These calculated values have been blurred a little, so none is exact

wurtzite ZnO in P63mc, N on O's site
functional: approximate HSE06
remark: the host may rearrange around N_O(+3)
(0/3+) defect level above the top of the valence band: 0.53 eV

α-aluminum(III) oxide in R-3c, yttrium-for-aluminum substitution neighboring a native oxygen interstitial
functional: approximate HSE06
remark: Y_Al–O_i(-2) is lower with its parts further apart
(2−/0) defect level above the top of the valence band: 3.89 eV

wurtzite GaN in P63mc, Li on Ga's site next to interstitial F
functional: approximate HSE06
remark: Li_Ga–F_i can rearrange into a lower defect
(2−/−) defect level above the top of the valence band: 1.87 eV

alpha-quartz silicon(IV) oxide, fluorine-for-oxygen substitution neighboring a tin-for-silicon substitution
functional: approximate HSE06
(0/+) defect level above the top of the valence band: 3.94 eV

monoclinic hafnium(IV) oxide, sulfur-for-oxygen substitution neighboring a vacant oxygen site
functional: approximate HSE06
remark: a level of S_O–v_O may be missing
(0/+) defect level above the top of the valence band: 4.67 eV

hexagonal lanthanum sesquioxide in P-3m1, silicon-for-lanthanum substitution
functional: approximate HSE06
(−/+) defect level above the top of the valence band: 4.54 eV

zincblende gallium monophosphide, silicon-for-gallium substitution neighboring a vacant gallium site
functional: approximate HSE06
remark: Si_Ga–v_Ga can rearrange into a lower defect
(0/+) defect level above the top of the valence band: -0.15 eV

cubic boron nitride, beryllium-for-boron substitution neighboring a vacant boron site
functional: approximate HSE06
remark: Be_B–v_B can rearrange into a lower defect
(2−/−) defect level above the top of the valence band: 2.5 eV